Machine-learning estimates, not calculations

When the N_Si-Sc_Si pair in 4H-SiC is calculated with surrogate HSE06, the neutral binding energy is 2.58 eV.

We ran ML-HSE06 on silicon in place of one hafnium atom beside an As_O substitution in HfO2 in Pca21 and found that its reaction energy gain for As_O(+3) + Si_Hf(0) → As_O–Si_Hf(+3) is 2.73 eV.

When one Cu atom in an interstitial position in the first coordination shell of Na at an interstitial site in α-Al2O3 is calculated with surrogate HSE06 (remark: shallow levels aren't counted), the thermodynamic charge transition level (+4/+3) from the valence band is 0.46 eV.